Surrogate-model predictions

formula, functional, remark, ideal work of separation [J/m2]
Ti₂N (210) deposited on Ir (111), estimated r2SCAN+rVV10, -, 5.24
P4/nmm InBi(001) on Pbcn V2C(110), estimated r2SCAN+rVV10, -, 2.91
Pm-3n W(100) on Fm-3m SrSe(100), estimated r2SCAN+rVV10, this method failed a lab check: work of separation, 1.28
Ac (111) deposited on cubic CdS (110), estimated r2SCAN+rVV10, this method failed a lab check: work of separation, 1.78
Pmc21 AlGaN2(010) [wurtzite (10-10)] on Fm-3m LiH(100), estimated r2SCAN+rVV10, -, 1.1
cubic perovskite-structured SrVO₃ (110)–CuAu (101) interface, estimated r2SCAN+rVV10, "this method has passed no lab check, and failed one on pairs that react", 0.87
CsS (011) deposited on ScN (100), estimated r2SCAN+rVV10, -, 0.35
Im-3m W(110) on Pm-3n Nb3Ge(100), estimated r2SCAN+rVV10, -, 4.64